crystal	symmetry	case	functional	result
In4GeS2	Cmcm	(130) surface plane	ML-LDA	work function 4.3 eV
Mg2Ti3O8	Pmn21	-	ML-r²SCAN	static dielectric constant 37